Estimates, from a fitted model

# ML-estimated band gap [eV]; ML-estimated hardness [HV]; ML-estimated ΔH_f [eV/atom]
BaZn2N2: 1.4, 560, -0.46
Se0.4S0.6: 2.2, 50, 0.00
Sn1.01Al0.0003In0.0097Ga0.01Te: 0.25, 56, -0.30
LiFeSe2 (space group I-42d): 0.79, 123, -0.75
Ce4Br4.99Cl0.01: 1.0, 154, -1.81
Ba0.5Ca1.5Zn0.2B2S5.2: 3.4, 314, -1.36
Sr0.94Ba0.06O: 5.5, 465, -3.05
CaZnP2O7 (space group P-1): 6.5, 585, -2.72
LiGa0.9Al0.1Ge2O6: 5.4, 944, -2.15
LiNdGa4Se8: 2.4, 380, -1.09
EuGa2Fe3O8: 1.7, 869, -2.16
CuIn0.9Ga0.1Te2: 1.0, 190, -0.33
PO4: 5.1, 264, -1.34
BaMg2Sb1.84As0.16 (space group P-3m1): 1.2, 296, -0.90
Y5Hf2NO10: 4.4, 1080, -3.72
Na3FeO4: 1.2, 353, -1.63
CaCoTeO: 1.5, 335, -1.58
Cd0.26Zn0.74Se (space group F-43m): 2.3, 132, -0.80
Ag3Ga0.04Sb0.96Se3: 1.6, 109, -0.19
CuIn0.76Ga0.24Se2: 1.1, 242, -0.53
Al3SbP2: 1.9, 610, -0.59
AlCuGeS4: 2.6, 445, -0.77
CdBi6Te4Se6: 0.40, 83, -0.30
SrAg(GaS2)3 (space group Cc): 3.0, 361, -1.11
MgZn3Te3.2Se0.8: 2.4, 152, -0.76
Ba2MgAs2: 1.2, 276, -1.18
BaCrCo4O7: 1.7, 772, -1.80
K0.8Fe1.584Co0.016Te2: 0.40, 135, -0.48
Dy4As2O11: 5.1, 670, -3.10
Hg2Ge0.4Si0.6Se4: 1.4, 149, -0.35
Pb2CaGe1.6Si0.4O7: 3.8, 440, -2.10
Cu2Sn0.9Si0.1Te3: 0.47, 229, -0.18